Task: estimate the ML-r²SCAN+rVV10 result for CuInSe₂(101) (I4̄2d) with a Zr₂N₂S(0001) (P6₃/mmc) overlayer, coincidence cell 2 (remark: this method failed a lab check).
Answer: ideal work of separation 0.5 J m-2

Task: estimate the ML-r²SCAN+rVV10 result for ML GeS supported on Sb(0001).
Answer: Wad (unrelaxed) 0.3 J m-2